These calculated values have been blurred a little, so none is exact.

Here the complex binding energy (Li_Al⁻¹ + Li_Al⁻¹ ⇌ (Li_Al-Li_Al)⁻², positive means attraction) for Li on Al's site next to Li on Al's site in wurtzite AlN (P63mc) (remark: Li_Al–Li_Al can rearrange into a lower defect) is given by approximate r2SCAN as about 0.02 eV.
For the C_B-C_N associate in h-BN, we find the approximate HSE06 complex binding energy (C_B⁺¹ + C_N⁰ ⇌ (C_B-C_N)⁺¹, positive means attraction) to be about 1.2 eV.
For reference, the approximate HSE06 complex binding energy (Fermi level at the conduction band minimum, positive means attraction) for the S_O-Li_i associate in m-HfO2 (remark: some electrons of S_O–Li_i(-1) may be the host's own; some electrons of Li_i(-1) may be the host's own; a level of S_O–Li_i may be missing) is 0.3 eV.
In the approximate r2SCAN description of the Mn_Ga-V_Ga associate in alpha-GaN, the complex binding energy (Mn_Ga⁰ + V_Ga⁻¹ ⇌ (Mn_Ga-V_Ga)⁻¹, positive means attraction) is 1.9 eV.
As for the Al_Hf-V_O associate in o-HfO2 (#29), the complex binding energy (Al_Hf⁻¹ + V_O⁰ ⇌ (Al_Hf-V_O)⁻¹, positive means attraction) with approximate PBE0 comes out at 0.6 eV.
According to approximate PBE0, the complex binding energy (Ga_Al⁰ + Ga_Al⁰ ⇌ (Ga_Al-Ga_Al)⁰, positive means attraction) for the Ga_Al-Ga_Al associate in 2H-AlN equals 0.01 eV.
For the F_O-La_Al associate in α-Al2O3, the complex binding energy (F_O⁺¹ + La_Al⁰ ⇌ (F_O-La_Al)⁺¹, positive means attraction) at the approximate r2SCAN level of theory is about 0.6 eV.
Question: For the Ti_Hf-V_Si associate in hafnon (HfSiO4) (remark: the host may rearrange around Ti_Hf–v_Si(-5); Ti_Hf–v_Si(-5) may not be converged; Ti_Hf–v_Si can rearrange into a lower defect; v_Si(-4) may not be converged; v_Si can rearrange into a lower defect), what is the complex binding energy (Ti_Hf⁻¹ + V_Si⁻⁴ ⇌ (Ti_Hf-V_Si)⁻⁵, positive means attraction) in approximate HSE06? Answer: about -0.4 eV.
Evaluating the complex binding energy (Fermi level in the middle of the gap, positive means attraction) for the N_Ge-Sn_Ge associate in diamond-cubic Ge (#227) with approximate HSE06 gives about 0.43 eV.
The approximate HSE06 prediction for the complex binding energy (Fermi level at the host's own trapped hole's level, positive means attraction) of the C_O-Mg_Hf associate in polar orthorhombic HfO2 (#29) (remark: the host may rearrange around C_O(+6); C_O(+6) may not be converged; the host may rearrange around Mg_Hf(+1)) is about 1.11 eV.
For the Mg_Zr-Si_Zr associate in baddeleyite (ZrO2) (remark: some electrons of Mg_Zr–Si_Zr(-3) may be the host's own; some electrons of Si_Zr(-2) may be the host's own), approximate HSE06 gives the complex binding energy (Fermi level at the conduction band minimum, positive means attraction) as about 0.4 eV.
For the F_O-La_Hf associate in hafnon (HfSiO4) (remark: the host may rearrange around F_O–La_Hf(-2); the host may rearrange around F_O(-1)), the complex binding energy (F_O⁻¹ + La_Hf⁻¹ ⇌ (F_O-La_Hf)⁻², positive means attraction) at the approximate PBE0 level of theory is -0.23 eV.
The approximate HSE06 data give the complex binding energy (B_C⁻¹ + vanadium_Si⁻¹ ⇌ (B_C-vanadium_Si)⁻², positive means attraction) for substitutional B on the C site paired with substitutional vanadium on the Si site in 4H-SiC (#186) as about -1.3 eV.
